Machine-learning estimates, not calculations

According to estimated r2SCAN+rVV10, Pm-3m HfRu(100) on an Amm2 BaTiO<sub>3</sub>(100) substrate (remark: this method failed a lab check: work of separation) has a work per unit area to separate the interface into two free surfaces of 2.9 J m⁻².
According to estimated r2SCAN+rVV10, Fm-3m Rh(111) on a P6<sub>3</sub>/mcm Ti<sub>5</sub>Si<sub>3</sub>(0001) substrate has a work per unit area to separate the interface into two free surfaces of 5.8 J m⁻².
At the estimated r2SCAN+rVV10 level, F-43m CdTe(110) on a C2/c ZrMo<sub>2</sub>O<sub>8</sub>(001) substrate shows a work per unit area to separate the interface into two free surfaces of 0.3 J m⁻².
According to estimated r2SCAN+rVV10, Pna2<sub>1</sub> ZnGeN<sub>2</sub>(010) on a Pmc2<sub>1</sub> InGaN<sub>2</sub>(010) [wurtzite (10-10)] substrate has a work per unit area to separate the interface into two free surfaces of 2.1 J m⁻².
At the estimated r2SCAN+rVV10 level, P6/mmm TiB2(0001) on P21/m Pt6Si5(001) shows a work per unit area to separate the interface into two free surfaces of 5 J m⁻².
According to estimated r2SCAN+rVV10, Fm-3m Pd(110) on Pnma SrHfO3(001) (remark: this method failed a lab check: work of separation) has a work per unit area to separate the interface into two free surfaces of 1.7 J m⁻².
According to estimated r2SCAN+rVV10, P-31m Ta<sub>2</sub>N(11-2-1) on a Fm-3m Rh(111) substrate has a work per unit area to separate the interface into two free surfaces of 5.1 J m⁻².
According to estimated r2SCAN+rVV10, Pm-3m Ti<sub>3</sub>AlN(110) on a F-43m GaAs(110) substrate (remark: this method failed a lab check: work of separation) has a work per unit area to separate the interface into two free surfaces of 3.3 J m⁻².
According to estimated r2SCAN+rVV10, P-3m1 Pr<sub>2</sub>O<sub>3</sub>(0001) on a P4<sub>2</sub>/m La<sub>2</sub>Pd<sub>2</sub>O<sub>5</sub>(100) substrate has a work per unit area to separate the interface into two free surfaces of 1.3 J m⁻².
At the estimated r2SCAN+rVV10 level, Pnma PdSi(101) on a P4/mmm TaRu(110) substrate shows a work per unit area to separate the interface into two free surfaces of 3.9 J m⁻².
At the estimated r2SCAN+rVV10 level, Fm-3m Rh<sub>2</sub>P(111) on a Pnma SrY<sub>2</sub>O<sub>4</sub>(001) substrate (remark: this method failed a lab check: work of separation) shows a work per unit area to separate the interface into two free surfaces of 1.2 J m⁻².
At the estimated r2SCAN+rVV10 level, P6/mmm TaB2(0001) on I-42d ZnCN2(110) (remark: this method failed a lab check: work of separation) shows a work per unit area to separate the interface into two free surfaces of 1.8 J m⁻².